crystal & space group & system & method & remark & result \\
\hline
orthorhombic As1 Be1 P1 Sn1 & I212121, no. 24 & Ga substitutional on Be, at the chemical potential limit most favorable to the defect & ML-r2SCAN with HSE06 band edges & further charges may be stable & defect formation energy with E_F halfway between the VBM and CBM 0.36 eV \\
LuNbO4 & I41/a & Ti on Nb's site, in the growth that favours it most & ML-r2SCAN with HSE06 band edges & further charges may be stable & defect formation energy with E_F halfway between the VBM and CBM -0.50 eV \\
tetragonal In2 P1 Sb1 & P-4m2, no. 115 & interstitial H & an ML model of the study of a defect (r2SCAN+rVV10, against HSE06's band edges) & further charges may be stable & defect formation energy (DFE) with E_F at the center of the band gap, under defect-favoring growth conditions 1.38 eV \\
Ga5Al5BiSb7As2 & P1 & As on Ga's site, in the growth that favours it most & ML-r2SCAN with HSE06 band edges & further charges may be stable & defect formation energy with E_F halfway between the VBM and CBM 1.97 eV \\